Q: What does an ML model of a dielectric-dependent hybrid+SOC give for BiInO3/CaTi0.75Zr0.25O3 (substrate: CaZrO3(001)) (remark: this method failed a lab check)?
A: The electron barrier from the first layer into the second is -0.47 eV.

Q: What does an ML model of a dielectric-dependent hybrid+SOC give for SrSnO3/Ca0.5Pb0.5Hf0.5Ti0.5O3 (substrate: Y0.5Bi0.5ScO3(001)) (remark: this method failed a lab check)?
A: The electron barrier from the first layer into the second is 0.62 eV.

Q: What does an ML model of a dielectric-dependent hybrid+SOC give for β-Al0.25In0.5Ga1.25O3/β-Ga0.5Al1.5O3 (substrate: β-Ga2O3(001)) (remark: this method failed a lab check)?
A: The electron barrier from the first layer into the second is 1.44 eV.

Task: estimate the ML model of a dielectric-dependent hybrid+SOC result for β-Al0.25In0.25Ga1.5O3/β-In0.5Al0.5GaO3 (substrate: β-In0.25Ga1.75O3(−201)) (remark: this method failed a lab check).
Answer: electron barrier from the first layer into the second 0.07 eV

Q: What does an ML model of a dielectric-dependent hybrid+SOC give for La0.5Y0.5Al0.5Sc0.5O3/PbHfO3 (substrate: Ca0.5Pb0.5HfO3(001)) (remark: this method failed a lab check)?
A: The electron barrier from the first layer into the second is -2.13 eV.

Task: estimate the ML model of a dielectric-dependent hybrid+SOC result for β-Al0.25In0.25Ga1.5O3/β-AlGaO3 (substrate: β-Al0.25In0.25Ga1.5O3(−201)) (remark: this method failed a lab check).
Answer: electron barrier from the first layer into the second 0.66 eV

Q: What does an ML model of a dielectric-dependent hybrid+SOC give for β-Al0.75In0.5Ga0.75O3/β-Ga0.5Al1.5O3 (substrate: β-Ga2O3(001)) (remark: this method failed a lab check)?
A: The electron barrier from the first layer into the second is 1.20 eV.

Task: estimate the ML model of a dielectric-dependent hybrid+SOC result for β-In0.25Al0.75GaO3/β-Al1.5In0.25Ga0.25O3 (substrate: β-Al0.75Ga1.25O3(010)) (remark: this method failed a lab check).
Answer: electron barrier from the first layer into the second 0.48 eV

Task: estimate the ML model of a dielectric-dependent hybrid+SOC result for β-Ga0.5Al1.5O3/β-In0.5Al1.5O3 (substrate: β-In0.5Ga1.5O3(−201)) (remark: this method failed a lab check).
Answer: electron barrier from the first layer into the second -0.05 eV

Task: estimate the ML model of a dielectric-dependent hybrid+SOC result for Ca0.5Pb0.5Zr0.5Hf0.5O3/SrHfO3 (substrate: GdScO3(001)) (remark: this method failed a lab check).
Answer: electron barrier from the first layer into the second 0.37 eV

Q: What does an ML model of a dielectric-dependent hybrid+SOC give for PbTiO3/KSb0.75Ta0.25O3 (substrate: NaNbO3(001)) (remark: this method failed a lab check)?
A: The electron barrier from the first layer into the second is -0.55 eV.

Task: estimate the ML model of a dielectric-dependent hybrid+SOC result for Pb0.5Ca0.5SnO3/Sr0.5Ba0.5TiO3 (substrate: K0.5Na0.5TaO3(001)) (remark: this method failed a lab check).
Answer: electron barrier from the first layer into the second -0.69 eV

Task: estimate the ML model of a dielectric-dependent hybrid+SOC result for KTaO3/NaSbO3 (substrate: KTaTe3(001)) (remark: this method failed a lab check).
Answer: electron barrier from the first layer into the second -1.32 eV

Q: What does an ML model of a dielectric-dependent hybrid+SOC give for Ba0.5Pb0.5Sn0.75Ti0.25O3/BaTiO3 on SrTiO3(001) (remark: this method failed a lab check)?
A: The electron barrier from the first layer into the second is -0.86 eV.

Task: estimate the ML model of a dielectric-dependent hybrid+SOC result for SrHfO3/LaY0.25Lu0.75O3 (substrate: La0.5Bi0.5Al0.25In0.75O3(001)) (remark: this method failed a lab check).
Answer: electron barrier from the first layer into the second 1.02 eV

Q: What does an ML model of a dielectric-dependent hybrid+SOC give for AgNbO3/BiSc0.75Al0.25O3 (substrate: BaTiO3(001)) (remark: this method failed a lab check)?
A: The electron barrier from the first layer into the second is 1.16 eV.

Task: estimate the ML model of a dielectric-dependent hybrid+SOC result for LaGaO3/Ba0.5Sr0.5Hf0.25Ti0.75O3 on Ba0.5Ca0.5TiO3(001) (remark: this method failed a lab check).
Answer: electron barrier from the first layer into the second -2.04 eV

Task: estimate the ML model of a dielectric-dependent hybrid+SOC result for KNb0.5Ta0.5O3/Pb0.5Sr0.5SnO3 (substrate: KTa0.5Sb0.5O3(001)) (remark: this method failed a lab check).
Answer: electron barrier from the first layer into the second 0.56 eV

Q: What does an ML model of a dielectric-dependent hybrid+SOC give for KTaO3/PbSnO3 (substrate: La0.5Y0.5ScO3(001)) (remark: this method failed a lab check)?
A: The electron barrier from the first layer into the second is -0.02 eV.

Task: estimate the ML model of a dielectric-dependent hybrid+SOC result for PbSnO3/Sr0.5Ca0.5HfO3 on AgTaO3(001) (remark: this method failed a lab check).
Answer: electron barrier from the first layer into the second 2.46 eV

Q: What does an ML model of a dielectric-dependent hybrid+SOC give for SrSnO3/Sr0.5Ba0.5HfO3 (substrate: BaHf0.25Ti0.75O3(001)) (remark: this method failed a lab check)?
A: The electron barrier from the first layer into the second is 1.95 eV.

Task: estimate the ML model of a dielectric-dependent hybrid+SOC result for β-Ga1.75In0.25O3/β-Ga0.5Al1.5O3 (substrate: β-Al0.75In0.5Ga0.75O3(−201)) (remark: this method failed a lab check).
Answer: electron barrier from the first layer into the second 1.12 eV

Task: estimate the ML model of a dielectric-dependent hybrid+SOC result for PbZr0.75Sn0.25O3/K0.5Na0.5TaO3 on GdYO3(001) (remark: this method failed a lab check).
Answer: electron barrier from the first layer into the second -0.26 eV

Task: estimate the ML model of a dielectric-dependent hybrid+SOC result for BaSn0.25Ti0.75O3/LaAl0.25Y0.75O3 on Ba0.5Ca0.5HfO3(001) (remark: this method failed a lab check).
Answer: electron barrier from the first layer into the second 3.21 eV